| Crystal | Theory | Interfacial energy γ [J/m²] |
|---|---|---|
| Ti on 4H-SiC(000-1) | ML-r2SCAN | -1.45 |
| IrGe/AlN (0001) Schottky contact | ML-r2SCAN | 2.04 |